Estimates, from a fitted model

Columns: ML-estimated shear modulus [gigapascals]; ML-estimated Debye temperature Θ_D [K]; ML-estimated enthalpy of formation from the elements [eV/atom]; ML-estimated melting point [K]; ML-estimated Young modulus [GPa]
Rb2Re0.9W0.1F6, 12.8 210 -2.7 822 32
Ti2NiC, 86 528 -0.65 1959 220
Be2Si, 107 959 -0.08 1617 240
Fe7P3, 84 477 -0.42 1418 220
CrCoCu, 80 441 0.09 1363 210
BCoGeO4, 74 590 -2.0 1486 190
Ge3W5, 107 370 0.03 2096 280
SrLiZn6Ga3N8, 78 488 -0.50 1628 190